Estimates for ideal, clean interfaces

Task: estimate the ML-predicted r²SCAN+rVV10 result for the orthorhombic chrome carbide (001)/trigonal lanthanum oxyselenide (0001) interface (remark: this method failed a lab check: work of separation).
Answer: interfacial work of separation 1.69 J/m2